Estimates for ideal, clean interfaces

| Formula | Functional | Remark | Result |
|---|---|---|---|
| Pm-3m Ba3SnO(110) on Fm-3m YH2(111) | ML-predicted r2SCAN+rVV10 | - | interface separation energy 0.51 J m⁻² |
| tantalum diantimonide (001) on a silica(110) [I-42d] substrate | ML-predicted r2SCAN+rVV10 | this method failed a lab check: work of separation | interface separation energy 2 J m⁻² |
| ThRh$_{3}$(110) on a manganese antimonide (10-10) substrate | ML-predicted r2SCAN+rVV10 | - | interface separation energy 3.5 J m⁻² |
| molybdenum(100) on an iridium oxide (100) substrate | ML-predicted r2SCAN+rVV10 | - | interface separation energy 4.85 J m⁻² |
| P6422 TaSi2(0001) on P6/mmm YCo5(11-21) | ML-predicted r2SCAN+rVV10 | - | interface separation energy 4.39 J m⁻² |
| HfIr$_{3}$(111) on a SrAg$_{5}$(0001) substrate | ML-predicted r2SCAN+rVV10 | - | interface separation energy 3.04 J m⁻² |
| P4/mmm FePt(001) on Fm-3m CeO2(111) | ML-predicted r2SCAN+rVV10 | this method failed a lab check: work of separation | interface separation energy 2.54 J m⁻² |
| Im-3m Li(111) on Fm-3m Ag(111) | ML-predicted r2SCAN+rVV10 | - | interface separation energy 1.62 J m⁻² |
| tantalum digermanide (10-10) on a strontium fluoride (110) substrate | ML-predicted r2SCAN+rVV10 | this method failed a lab check: work of separation | interface separation energy 0.95 J m⁻² |
| Pm-3m PrHg(111) on I4/mmm WSi2(110) | ML-predicted r2SCAN+rVV10 | - | interface separation energy 2.48 J m⁻² |
| pentavanadium trisilicide (100) on an indium antimonide (110) substrate | ML-predicted r2SCAN+rVV10 | this method failed a lab check: work of separation | interface separation energy 2.51 J m⁻² |
| pentatantalum trisilicide (101) on a pentamolybdenum trisilicide (101) substrate | ML-predicted r2SCAN+rVV10 | - | interface separation energy 6.01 J m⁻² |
| aluminum(111)/α-cristobalite-structured silica(101) interface | ML-predicted r2SCAN+rVV10 | this method failed a lab check: a work of adhesion's change between two substrates | work of interfacial separation per unit area 0.26 J m⁻² |
| trinickel silicide (111) on a SrCuAs(0001) substrate | ML-predicted r2SCAN+rVV10 | this method failed a lab check: work of separation | interface separation energy 1.25 J m⁻² |
| LaMg(100) on a tetragonal zirconia(001) substrate | ML-predicted r2SCAN+rVV10 | this method failed a lab check: work of separation | interface separation energy 1.65 J m⁻² |
| tungsten carbide (11-20) on a Ba$_{5}$Ta$_{4}$O$_{15}$(0001) substrate | ML-predicted r2SCAN+rVV10 | this method failed a lab check: work of separation | interface separation energy 1.73 J m⁻² |
| PtCoO$_{2}$(01-12) on an Y$_{4}$C$_{5}$(010) substrate | ML-predicted r2SCAN+rVV10 | - | interface separation energy 2.62 J m⁻² |
| Mo$_{3}$Ga(100) on a BaAg$_{5}$(0001) substrate | ML-predicted r2SCAN+rVV10 | - | interface separation energy 2.71 J m⁻² |
| P63/m Nb3S4(11-20) on I222 Ag2BaSnS4(010) | ML-predicted r2SCAN+rVV10 | this method failed a lab check: work of separation | interface separation energy 0.68 J m⁻² |
| TbMg(100) on a germanium selenide (001) substrate | ML-predicted r2SCAN+rVV10 | this method failed a lab check: work of separation | interface separation energy 2.89 J m⁻² |
| rhenium(0001) on a nickel monosilicide (001) substrate | ML-predicted r2SCAN+rVV10 | - | interface separation energy 4.17 J m⁻² |
| strontium(0001) on a fcc cobalt(100) substrate | ML-predicted r2SCAN+rVV10 | - | interface separation energy 2.2 J m⁻² |
| Ir(001) on TaN-ended Ta2N(10−11) (ε-Fe2N structure) | ML-predicted r2SCAN+rVV10 | this method has passed no lab check, and failed one on pairs that react | work of interfacial separation per unit area 4.33 J m⁻² |
| Gd$_{2}$BiO$_{2}$(001) on a nickel(110) substrate | ML-predicted r2SCAN+rVV10 | - | interface separation energy 2.96 J m⁻² |
| tungsten disilicide (001) on a Sc$_{3}$InN(110) substrate | ML-predicted r2SCAN+rVV10 | - | interface separation energy 2.8 J m⁻² |
| R-3 MgTiO3(0001) on P63/m AcCl3(10-10) | ML-predicted r2SCAN+rVV10 | - | interface separation energy 0.45 J m⁻² |
| BaPd(010) on an ytterbium(110) substrate | ML-predicted r2SCAN+rVV10 | - | interface separation energy 0.93 J m⁻² |
| platinum(100) on a zinc diarsenide (100) substrate | ML-predicted r2SCAN+rVV10 | this method failed a lab check: work of separation | interface separation energy 2.79 J m⁻² |
| copper(110) on a cubic niobium nitride (100) substrate | ML-predicted r2SCAN+rVV10 | - | interface separation energy 1.99 J m⁻² |
| hafnium ditelluride (0001) on a bismuth(01-15) substrate | ML-predicted r2SCAN+rVV10 | - | interface separation energy 0.28 J m⁻² |
| LaZn$_{5}$(10-10) on a copper(II) sulfide (0001) substrate | ML-predicted r2SCAN+rVV10 | - | interface separation energy 2.34 J m⁻² |
| pentatantalum trisilicide (101) on a scandium trialuminide (111) substrate | ML-predicted r2SCAN+rVV10 | - | interface separation energy 3.24 J m⁻² |